Machine-learning estimates, not calculations

I41md TaAs(103) on P21/m TaS3(10-1); estimated r2SCAN+rVV10; ideal work of separation (W_sep) 0.5 J m⁻²